None of the values below was calculated or measured; each is a machine-learned estimate of what the named method would yield. Some random noise has been added.

Here the segregation energy (minimum dopant energy over interface sites minus its energy within the semiconductor) for a substitutional Sb atom at the plane of contact between ScGa and SiGe(100) (remark: an idealized interface) is given by ML-r2SCAN as 0.06 eV.
In ML-HSE06, the pair binding energy (neutral pair from neutral constituents, positive means attraction) associated with In on La's site next to interstitial Fe in rhombohedral LaAlO3 (R-3c) is about 2.83 eV.
The entry for the W-H pair (W_i–H_i) in monoclinic ZnGaInO4 (P2/m, alloy in an ordered configuration) records the ML-HSE06 binding energy Eb (positive = bound) for neutral pair from neutral constituents as about 0.8 eV.
If you need the defect binding energy (pair and separate parts all uncharged, positive means bound) for single-layer WS2 containing the Bi-on-S substitution and N occupying one S site as nearest neighbours, ML-HSE06 gives 1.3 eV.
Using ML-r2SCAN+rVV10, we find that the relaxed film-substrate work of separation for Co(0001)/SiO2(0001) (quartz type) with H at an areal density of 4.9 nm^-2 between film and substrate (remark: this method failed a lab check: a work of adhesion's change between two substrates) is 0.25 J/m^2.
Modelling Ir(111) on A-type sesquioxide-type La2O3(0001) with a sheet density of 1.1e15 O atoms per cm² trapped beneath the film (remark: this method failed a lab check: a work of adhesion's change between two substrates) with ML-r2SCAN+rVV10, one finds that the work of separation is about 1.2 J/m^2.
For reference, the ML-r2SCAN minimum segregation energy (interface minus semiconductor interior, at the most favourable site) for As at a site normally held by Si at the Ru/Si(111) interface (remark: an idealized interface) is about -0.7 eV.
